Machine-learning estimates, not calculations

We ran surrogate hybrid DFT (HSE06) on Li on C's site next to P on C's site in 4H-SiC (P63mc) and found that its complex binding energy for (Li_C-P_C) (q = -1) formed from Li_C (q = -2) + P_C (q = +1) (energy released on pairing) is 0.92 eV.
We ran ML-estimated hybrid DFT (HSE06) on the vacancy-Na pair (Va_Ge–Na_Ge) in α-quartz germanium dioxide (remark: shallow levels aren't counted) and found that its (2-/3-) CTL above the VBM is 3.63 eV.
We ran ML-predicted hybrid DFT (HSE06) on the Ga-Cd pair (Ga_Al–Cd_Al) in α-alumina (R-3c, No. 167) and found that its complex binding energy for neutral defects (energy released on pairing) is 0.05 eV.
When C migration by the interstitial mechanism in SiGe (F-43m) (ordered zinc-blende, charge -2) is calculated with ML-hybrid DFT (HSE06), the migration barrier is 0.89 eV.
When the Se-Li pair (Se_As–Li_Ga) in gallium arsenide (GaAs) is calculated with estimated hybrid DFT (HSE06), the complex binding energy for (Li_Ga-Se_As) (q = -1) formed from Li_Ga (q = -2) + Se_As (q = +1) (energy released on pairing) is 1.08 eV.
When the Ta-Na pair (Ta_Hf–Na_Hf) in hafnium oxide (HfO2) (Pca2_1, No. 29) is calculated with ML-hybrid DFT (HSE06) (remark: shallow levels aren't counted), the (2-/3-) CTL above the VBM is 5.22 eV.
When Ga on O's site next to interstitial F in wurtzite ZnO (P63mc) is calculated with ML-estimated hybrid DFT (HSE06), the complex binding energy for (Ga_O-F_i) (q = -2) formed from Ga_O (q = -1) + F_i (q = -1) (energy released on pairing) is 0.17 eV.
We ran surrogate hybrid DFT (HSE06) on As on In's site next to Te on O's site in bixbyite In2O3 (Ia-3) (remark: shallow levels aren't counted) and found that its (4+/2+) CTL above the VBM is 0.72 eV.
We ran surrogate hybrid DFT (HSE06) on Al on Zn's site next to Ta on Zn's site in InGaZnO4 (P2/m) (an ordered alloy) (remark: shallow levels aren't counted) and found that its (3+/2+) CTL above the VBM is 2.43 eV.
When the H-Zn pair (H_i–Zn_Ge) in germanium (Ge) is calculated with ML-predicted hybrid DFT (HSE06), the complex binding energy for (Zn_Ge-H_i) (q = -1) formed from Zn_Ge (q = -2) + H_i (q = +1) (energy released on pairing) is 1.1 eV.
We ran surrogate hybrid DFT (HSE06) on Br on O's site next to Ge on Si's site in alpha-quartz SiO2 (P3221) (remark: shallow levels aren't counted) and found that its (0/-) CTL below the CBM is 2.26 eV.
We ran ML-estimated hybrid DFT (HSE06) on the Ga-F pair (Ga_Si–F_O) in hafnon (hafnium silicate) (remark: shallow levels aren't counted) and found that its (0/2-) CTL above the VBM is 5.86 eV.